Estimates from a network trained on simulations for known or invented materials (not calculations).

melt-quenched amorphous Ni₀.₄₃B₀.₃₇Co₀.₂ by ML-r2SCAN (remark: a learned potential made the glass; the modulus is about 15% above a fully relaxed glass's) → modulus of elasticity 177 GPa
LaCu₂/Si (110) Schottky contact by ML-r2SCAN with HSE06 band edges (remark: this method failed a lab check) → electron injection barrier 0.47 eV